A fitted model's guesses for real and hypothetical materials:

ML-r2SCAN meta-GGA predicts that amorphous Sn0.59Zn0.24Si0.17O1.76 (remark: a learned potential made the glass) has a static dielectric constant of 12.6.
ML-r2SCAN meta-GGA predicts that a dilute Ti solute in Ag [Fm-3m] has a heat of solution from its element of 0.60 eV.
ML-r2SCAN meta-GGA predicts that monoclinic Sc3Au4Pd7 intermetallic [C2/m] has a predicted band gap of 0.00 eV.
ML-r2SCAN with HSE06's shift gives amorphous Zr80Hf11Si9 oxide (remark: a learned potential made the glass; this method failed a lab check) a predicted Tauc gap of 5.17 eV.
ML-r2SCAN+rVV10 predicts that Li4AlInBi2S8 [P2/m] has a predicted band gap of 1.51 eV.
ML-r2SCAN+U and HSE06 predicts that SrMn6Ge2O13 [Pmmn] has a static permittivity of 13.6.
ML-r2SCAN+rVV10 predicts that monolayer PdSe2 on TiSe2 has a unrelaxed work of separation of 0.28 J/m².
ML-r2SCAN with hybrid band edges gives amorphous Pr0.9Ta0.1O1.6 on GaN (remark: a learned potential made the glass; this method failed a lab check; 4f levels left out) an electron barrier of 1.59 eV.
ML-r2SCAN+rVV10 with HSE06 band edges gives the LiI(100)/Si(110) heterointerface a valence offset (film less substrate) of -1.86 eV.
ML-r2SCAN meta-GGA predicts that orthorhombic Lu6Al3B5C6 [F222] has a shear modulus of 101 GPa.
ML-r2SCAN+U predicts that trigonal H2Mn(PO4)2 [P-3] has an energy of formation of -1.97 eV/atom.
ML-r2SCAN+rVV10 gives orthorhombic GeSe [Pca21] a mean electron mass of 0.34 m_e.
ML-r2SCAN meta-GGA gives tetragonal MgBeSi2P4 [I-4] a mean lattice thermal conductivity with one isotope of each element at 300 K by the Boltzmann equation in r2SCAN of 38 W/(m K).
ML-r2SCAN meta-GGA gives monoclinic C2H2BrN3Zn [C2/c] a bulk modulus of 13.3 GPa.
ML-r2SCAN+rVV10 predicts that rhombohedral SrCaSSe [R3m] (remark: without LO-TO splitting) has a top optical phonon of 253 cm-1.
ML-HSE06 hybrid DFT predicts that amorphous Al0.51Ga0.49O1.5 (remark: a learned potential made the glass) has a predicted gap with tail states of 4.57 eV.
ML-r2SCAN meta-GGA predicts that hexagonal Ta8Si6W4AuN2 [P-6m2] has a plasma frequency of 2.62 eV.
ML-r2SCAN+rVV10 with HSE06 band edges gives a C-for-As substitution in monoclinic LaAs2 (lanthanum arsenide) [P21/c] (at the allowed chemical potentials that minimize its formation energy) (remark: further charges may be stable) a formation energy with Fermi level in mid gap of 3.55 eV.
ML-r2SCAN with hybrid band edges predicts that amorphous Nb0.6Si0.4Te1.4N0.6 on GaN (remark: a learned potential made the glass; this method failed a lab check) has an electron barrier of 0.86 eV.
ML-r2SCAN meta-GGA gives LaS deposited on InAlAs2(001) an interface energy of 0.34 J/m².
ML-r2SCAN meta-GGA gives tetragonal CrMn2ZnN (chromium manganese zinc nitride) [P4/mmm] an energy of formation of -0.33 eV/atom.
ML-r2SCAN meta-GGA gives the (11-1) surface of PbPt2O(P4O13)(P2O7) [C2/m] (from the bulk band edges) an ionization energy of 8.41 eV.
ML-HSE06 hybrid DFT predicts that triclinic C3H12SNaO8Pb2 [P-1] has a predicted band gap of 5.36 eV.
ML-r2SCAN meta-GGA predicts that amorphous B14Co81Si5 (remark: a learned potential made the glass; the modulus is about 15% above a fully relaxed glass's) has a Young's modulus of 169 GPa.